Estimated by a model fitted to DFT

{"formula": "film of hexagonal Cr2AlC(0001) on trigonal PtSe2(0001)", "xc": "surrogate r2SCAN+rVV10", "separation work [J/m2]": 2.33}
{"formula": "film of orthorhombic BaPd(010) on cubic YNiSb(100)", "xc": "surrogate r2SCAN+rVV10", "remark": "this method failed a lab check: work of separation", "separation work [J/m2]": 1.37}